Within ML-r2SCAN, amorphous Si0.6B0.18Ge0.14Zr0.08O1.91 (remark: a learned potential made the glass) is found to have a static relative permittivity εr of 4.57. amorphous Ta34Ti31Si23Nb12 oxide was studied in ML-r2SCAN (remark: a learned potential made the glass), where its static relative permittivity εr equals 15.6. Within ML-r2SCAN, amorphous silicon yttrium tantalum oxynitride (Si0.53Y0.43Ta0.04O0.999N0.538) (remark: a learned potential made the glass) is found to have a static relative permittivity εr of 13.0. Within ML-r2SCAN, amorphous C82Hf11B7 oxide (remark: a learned potential made the glass) is found to have a static relative permittivity εr of 5.64. Within ML-r2SCAN, amorphous Hf94Ge6 oxynitride with 5% N (remark: a learned potential made the glass) is found to have a static relative permittivity εr of 19.0. Within ML-r2SCAN, amorphous Pb0.57Al0.43O1.21 (remark: a learned potential made the glass) is found to have a static relative permittivity εr of 15.4. Within ML-r2SCAN, amorphous In0.43Sn0.22Al0.18Ge0.17O1.7 (remark: a learned potential made the glass) is found to have a static relative permittivity εr of 13.3. amorphous Si-N (34 at.% N, balance Si, 2.320 g/cc) was studied in ML-r2SCAN (remark: a learned potential made the glass), where its static relative permittivity εr equals 12.3. Within ML-r2SCAN, amorphous Se0.47Sb0.31S0.22 (remark: a learned potential made the glass) is found to have a static relative permittivity εr of 22.1. Within ML-r2SCAN, amorphous Ta89H11 at 2.281 g/cm³ (remark: a learned potential made the glass) is found to have a static relative permittivity εr of 17.3. amorphous Zr63Si37 oxide was studied in ML-r2SCAN (remark: a learned potential made the glass), where its static relative permittivity εr equals 14.0. amorphous Hf0.39La0.33Zr0.28O1.83 was studied in ML-r2SCAN (remark: a learned potential made the glass), where its static relative permittivity εr equals 22.6. amorphous Si0.8Hf0.11Y0.09Ox was studied in ML-r2SCAN (remark: a learned potential made the glass), where its static relative permittivity εr equals 5.62. Within ML-r2SCAN, amorphous Al34In30Sn27Zn9 oxide (remark: a learned potential made the glass) is found to have a static relative permittivity εr of 13.1. amorphous C75Ti17Ta8 oxide was studied in ML-r2SCAN (remark: a learned potential made the glass), where its static relative permittivity εr equals 8.4. Within ML-r2SCAN, amorphous Al0.74La0.26Ox (remark: a learned potential made the glass) is found to have a static relative permittivity εr of 13.0. amorphous Ga0.72Sn0.28O1.64 was studied in ML-r2SCAN (remark: a learned potential made the glass), where its static relative permittivity εr equals 12.5. Within ML-r2SCAN, amorphous tantalum aluminum sodium oxynitride (Ta0.82Al0.09Na0.09O0.706N1.016) (remark: a learned potential made the glass) is found to have a static relative permittivity εr of 23.2. Within ML-r2SCAN, amorphous Ta0.62Ga0.21Zr0.17O2.21 (remark: a learned potential made the glass) is found to have a static relative permittivity εr of 17.1. amorphous Ti71Ni29 oxide was studied in ML-r2SCAN (remark: a learned potential made the glass), where its static relative permittivity εr equals 26.9. amorphous aluminum silicon scandium oxynitride (Al0.5Si0.38Sc0.12O1.403N0.191) was studied in ML-r2SCAN (remark: a learned potential made the glass), where its static relative permittivity εr equals 8.1. Within ML-r2SCAN, amorphous Hf0.76La0.13Al0.11Ox (remark: a learned potential made the glass) is found to have a static relative permittivity εr of 19.0. amorphous Ge32Se51S17 was studied in ML-r2SCAN (remark: a learned potential made the glass), where its static relative permittivity εr equals 7.5. amorphous Si0.71Hf0.12B0.1Na0.07O1.85 was studied in ML-r2SCAN (remark: a learned potential made the glass), where its static relative permittivity εr equals 5.12.